Estimates for ideal, clean interfaces

[ML-r²SCAN+rVV10] tetragonal Sr₂Nb₅O₉(001)/rhombohedral Bi(011̄2): separation work = 0.85 J/m²
[ML-r²SCAN+rVV10] D03 Fe₃Si(100)/C15 ZrW₂(100): separation work = 5.45 J/m²
[ML-r²SCAN+rVV10] B2 PrMg(100)/orthorhombic Sr₂Si(001) (remark: this method failed a lab check: work of separation): separation work = 1.11 J/m²
[ML-r²SCAN+rVV10] zinc-blende BeTe(110)/monoclinic Cu₂SiSe₃(010): separation work = 1.18 J/m²
[ML-r²SCAN+rVV10] Im-3m Li(110) on I-42m Zr3GeO8(001) (remark: this method failed a lab check: work of separation): separation work = 1.69 J/m²
[ML-r²SCAN+rVV10] R-3c TeO3(0001) on R-3m RbNdS2(0001): separation work = 0.8 J/m²
[ML-r²SCAN+rVV10] Cmc21 Si2N2O(110) on R-3m BaSiF6(10-10): separation work = 0.92 J/m²
[ML-r²SCAN+rVV10] tetragonal Ti₂N(110)/tetragonal WSi₂(001): separation work = 4.38 J/m²
[ML-r²SCAN+rVV10] rhombohedral Ba₂NF(101̄4)/orthorhombic SrHfO₃(101): separation work = 2.55 J/m²
[ML-r²SCAN+rVV10] C15 NdPt₂(110)/cubic Dy₂O₃(110) (remark: this method failed a lab check: work of separation): separation work = 1.91 J/m²
[ML-r²SCAN+rVV10] fluorite-type NiSi₂(110)/cubic Cu₃Au(110): separation work = 2.88 J/m²
[ML-r²SCAN+rVV10] P63/m Nb3Se4(10-10) on Fm-3m CaO(100) (remark: this method failed a lab check: work of separation): separation work = 1.2 J/m²
[ML-r²SCAN+rVV10] rock-salt TbAs(100)/bcc Li(100): separation work = 1.36 J/m²
[ML-r²SCAN+rVV10] Im-3m Cs(100) on P63/mmc Dy(10-11): separation work = 0.52 J/m²
[ML-r²SCAN+rVV10] cubic SrTe(100)/cubic antiperovskite Ca₃PN(100): separation work = 0.85 J/m²
[ML-r²SCAN+rVV10] orthorhombic YSi(010)/trigonal NiTe₂(0001): separation work = 1.63 J/m²
[ML-r²SCAN+rVV10] Tl(0001)/monoclinic tungsten trioxide-structured WO₃(001) (remark: this method failed a lab check: a work of adhesion's change between two substrates): ideal work of separation (W_sep) = 0.67 J/m²
[ML-r²SCAN+rVV10] orthorhombic CaAg(001)/cubic BaF₂(111) (remark: this method failed a lab check: work of separation): separation work = 0.69 J/m²
[ML-r²SCAN+rVV10] Fm-3m Ag(111) on R-3c Zr3O(0001): separation work = 2.93 J/m²
[ML-r²SCAN+rVV10] tetragonal TiAl(101)/orthorhombic Y₃GaO₆(110) (remark: this method failed a lab check: work of separation): separation work = 1.3 J/m²
[ML-r²SCAN+rVV10] monoclinic Bi₂In₄S₉(001)/pyrochlore La₂Zr₂O₇(110): separation work = 0.74 J/m²
[ML-r²SCAN+rVV10] R-3c Al2O3(0001) on P-3m1 CaMg2As2(0001): separation work = 1.42 J/m²
[ML-r²SCAN+rVV10] rhombohedral Bi₄Se₃(0001)/hexagonal Nb₂GaC(0001): separation work = 3.03 J/m²
[ML-r²SCAN+rVV10] NaTl-type LiGa(111)/hexagonal MoSe₂(0001) (remark: this method failed a lab check: work of separation): separation work = 0.52 J/m²